# Properties predicted by machine learning for materials that may not exist (not calculations)

ML-r²SCAN+rVV10 predicts that a (310)-oriented KGe2Br5 surface (I4/mcm, tetragonal) has a γ_surf of 0.20 J m⁻².
ML-r²SCAN+rVV10 predicts that a (101)-oriented CrNb10VAsTe15 surface (Pm, monoclinic) has a γ_surf of 0.74 J m⁻².
ML-r2SCAN predicts that a (118)-oriented Sr2ZrPt7P3 surface (I-4m2, tetragonal) has a γ_surf of 1.19 J m⁻².
ML-r²SCAN+rVV10 gives a (110)-oriented TlSb15Cl48 surface (Cm, monoclinic) a γ_surf of 0.17 J m⁻².
ML-r2SCAN predicts that a (001)-oriented IrAlSi surface (P21/m, monoclinic) has a γ_surf of 1.37 J m⁻².
ML-r2SCAN gives the (20-21) surface of LiNiBi (P63/mmc) a γ_surf of 0.56 J m⁻².
ML-r2SCAN gives the (100) surface of Ho2N (P42/mnm) a γ_surf of 1.29 J m⁻².
ML-r2SCAN predicts that the (114) surface of Ba3Ni2O5 (P4/mmm) has a γ_surf of 0.74 J m⁻².